According to ML-r2SCAN meta-GGA, CuNaS₂ (C2/m) has a cohesive energy (E_coh) of 3.32 eV atom⁻¹.
According to ML-r2SCAN meta-GGA, CoY₄ (I4/m) has a cohesive energy (E_coh) of 4.25 eV atom⁻¹.
According to ML-r2SCAN meta-GGA, BaRh₂Si₂ (I4/mmm) has a cohesive energy (E_coh) of 5.35 eV atom⁻¹.
At the ML-r2SCAN meta-GGA level, AuRhZn₆ (P4/mmm) shows a cohesive energy (E_coh) of 2.46 eV atom⁻¹.
According to ML-r2SCAN meta-GGA, LaCu4Ge3 (P4/mmm) has a cohesive energy (E_coh) of 4.22 eV atom⁻¹.
According to ML-r2SCAN meta-GGA, Ga₂HfRh₂Ru (P4mm) has a cohesive energy (E_coh) of 5.63 eV atom⁻¹.
According to ML-r2SCAN meta-GGA, Ga₃Sn (P2/m) has a cohesive energy (E_coh) of 2.82 eV atom⁻¹.
At the ML-r2SCAN meta-GGA level, Ga₂N₄RaSn (I2₁2₁2₁) shows a cohesive energy (E_coh) of 4.10 eV atom⁻¹.
At the ML-r2SCAN meta-GGA level, AuInNi₂ (P4/mmm) shows a cohesive energy (E_coh) of 3.88 eV atom⁻¹.
According to ML-r2SCAN+rVV10, C₉H₁₆N₂Se₇S (P2₁) has a cohesive energy (E_coh) of 4.04 eV atom⁻¹.
According to ML-r2SCAN+rVV10, Li2Te2O5 (P21/c) has a cohesive energy (E_coh) of 4.08 eV atom⁻¹.
At the ML-r2SCAN meta-GGA level, Ir₁₆Nb₃RhTa₄ (I4/mmm) shows a cohesive energy (E_coh) of 7.75 eV atom⁻¹.
According to ML-r2SCAN meta-GGA, CuGaGe₄S₈ (Amm2) has a cohesive energy (E_coh) of 3.65 eV atom⁻¹.
According to ML-r2SCAN meta-GGA, GaRhZn₂ (P2₁/m) has a cohesive energy (E_coh) of 3.19 eV atom⁻¹.
At the ML-r2SCAN+rVV10 level, ZrO(C2O4) (Pmmn) shows a cohesive energy (E_coh) of 6.51 eV atom⁻¹.
According to ML-r2SCAN meta-GGA, USc6C6 (R-3) has a cohesive energy (E_coh) of 6.39 eV atom⁻¹.
According to ML-r2SCAN meta-GGA, Fe₅Sb₅Sc₂Ti₃ (P4₂/mmc) has a cohesive energy (E_coh) of 4.26 eV atom⁻¹.
According to ML-r2SCAN meta-GGA, Pd₂RhSe₂ (Ibam) has a cohesive energy (E_coh) of 4.06 eV atom⁻¹.
According to ML-r2SCAN+rVV10, Hf₆MnO₁₈Pb₅ (P4mm) has a cohesive energy (E_coh) of 6.50 eV atom⁻¹.
At the ML-r2SCAN+rVV10 level, Ba₃Cr₂O₆ (P6₃/mmc) shows a cohesive energy (E_coh) of 5.63 eV atom⁻¹.
According to ML-r2SCAN+rVV10, RbLi2Bi2YSe3S3 (C2/m) has a cohesive energy (E_coh) of 3.84 eV atom⁻¹.
At the ML-r2SCAN+rVV10 level, vanadium(III) phosphate (VPO₄) (C2/m) shows a cohesive energy (E_coh) of 5.93 eV atom⁻¹.
According to ML-r2SCAN+rVV10, Ca₄S₅Ti (R-3m) has a cohesive energy (E_coh) of 5.17 eV atom⁻¹.
According to ML-r2SCAN meta-GGA, Au₄H₅Pd (I4/m) has a cohesive energy (E_coh) of 2.85 eV atom⁻¹.